Surrogate-model predictions for materials that may not exist:

1. Li6Tl3Cd3FeCl26 (space group P-1, #2): ML-r2SCAN+U shifted to the HSE06 gap direct optical absorption onset E_onset at 10 μm⁻¹ 1.9 eV
2. Gd(OH)2Cl (space group P2_1/m, #11): ML-r2SCAN+rVV10 shifted to the HSE06 gap direct optical absorption onset E_onset at 10 μm⁻¹ 7.0 eV
3. SrYCuTe2S (space group Cmcm, #63): ML-r2SCAN+rVV10 shifted to the HSE06 gap direct optical absorption onset E_onset at 10 μm⁻¹ 2.9 eV
4. CeBr2Cl6 (space group C2/c, #15): ML-r2SCAN+rVV10 shifted to the HSE06 gap direct optical absorption onset E_onset at 10 μm⁻¹ 2.2 eV
5. CoH10As4O16 (space group P-1, #2): ML-r2SCAN+U+rVV10 shifted to the HSE06 gap direct optical absorption onset E_onset at 10 μm⁻¹ 6.4 eV
6. C12H16N4Na (space group C2/c): ML-r2SCAN+rVV10 shifted to the HSE06 gap direct optical absorption onset E_onset at 10 μm⁻¹ 1.9 eV
7. Ba2Al3HP6O22 (space group P1, #1): ML-r2SCAN+U shifted to the HSE06 gap direct optical absorption onset E_onset at 10 μm⁻¹ 9.0 eV
8. Pb2CsUO6 (space group P2_1/c, #14): ML-r2SCAN shifted to the HSE06 gap direct optical absorption onset E_onset at 10 μm⁻¹ 4.0 eV
9. K2LiCa2F7 (space group P-42_1m, #113): ML-r2SCAN shifted to the HSE06 gap direct optical absorption onset E_onset at 10 μm⁻¹ 9.8 eV
10. CuInSn2SiN4 (space group P-1): ML-r2SCAN+rVV10 shifted to the HSE06 gap direct optical absorption onset E_onset at 10 μm⁻¹ 2.3 eV
11. Ba2Sb2O5 (space group C2/c): ML-r2SCAN shifted to the HSE06 gap direct optical absorption onset E_onset at 10 μm⁻¹ 3.7 eV
12. In2CrScO6 (space group P21/m): ML-r2SCAN+U shifted to the HSE06 gap direct optical absorption onset E_onset at 10 μm⁻¹ 4.9 eV
13. Mn2TlAg3F12 (space group Pm): ML-r2SCAN+U shifted to the HSE06 gap direct optical absorption onset E_onset at 10 μm⁻¹ 2.9 eV
14. Y2CoTiO6 (space group P2_1/c, #14): ML-r2SCAN+U shifted to the HSE06 gap direct optical absorption onset E_onset at 10 μm⁻¹ 4.5 eV
15. strontium cobaltite (space group P1, #1): ML-r2SCAN shifted to the HSE06 gap direct optical absorption onset E_onset at 10 μm⁻¹ 2.7 eV
16. SrGd2PdO5 (space group P4/mbm, #127): ML-r2SCAN shifted to the HSE06 gap direct optical absorption onset E_onset at 10 μm⁻¹ 4.5 eV